Surrogate-model predictions

[ML-HSE06] HfZrO4 (Pc), Mg on Zr's site next to interstitial Be, an ordered alloy (remark: shallow levels aren't counted): transition level above valence band (+2/0) = 0.72 eV
[estimated HSE06] θ-Al2O3 (C2/m), Ta on Al's site next to interstitial Co (remark: shallow levels aren't counted): transition level above valence band (+2/+1) = 4.12 eV
[surrogate HSE06] hexagonal La₂O₃, complex of Sc at the La position and an O-on-La antisite defect (remark: shallow levels aren't counted): transition level above valence band (+3/+2) = 0.8 eV
[surrogate HSE06] Si, complex of interstitial Ni and interstitial Co (remark: shallow levels aren't counted): transition level above valence band (+1/0) = 1.02 eV
[ML-HSE06] HfSiO4 (I41/amd), vacancy of Hf next to a vacancy of O (remark: shallow levels aren't counted): transition level above valence band (+2/0) = 1.25 eV
[ML-estimated HSE06] GaN, complex of interstitial Mn and interstitial Be (remark: shallow levels aren't counted): transition level above valence band (+2/+1) = 2.88 eV
[ML-estimated HSE06] rutile GeO2 (P42/mnm), La on Ge's site next to Sb on Ge's site (remark: shallow levels aren't counted): transition level above valence band (+1/0) = 0.57 eV
[ML-HSE06] 4H-SiC, complex of a native C interstitial and Mo at the Si position (remark: shallow levels aren't counted): transition level above valence band (+1/0) = 1.24 eV